Estimates for ideal, clean interfaces

- Cmcm ZrSi(001) on P42/mnm MoO2(101): ML-r2SCAN+rVV10 interfacial work of separation 3.01 J/m^2